Estimates, from a fitted model

The room-temperature ML-estimated band gap in AlO2H6SeCl3 is 5.42 electron-volts. The room-temperature ML-estimated band gap in Na0.06Li0.94SrCoF6 is 3.79 electron-volts. The room-temperature ML-estimated band gap in CrC0.95O0.05N2 (Pna2_1) is 2.75 electron-volts. The room-temperature ML-estimated band gap in Zr0.91Cd0.09O2 is 5.62 electron-volts. The room-temperature ML-estimated band gap in TlYS0.4Se1.6 (R-3m) is 1.70 electron-volts. The room-temperature ML-estimated band gap in Sr3PFO4 is 5.88 electron-volts. The room-temperature ML-estimated band gap in Mg3Ta2O2(PO4)4 is 4.89 electron-volts. The room-temperature ML-estimated band gap in BaNiGeO4 is 4.12 electron-volts.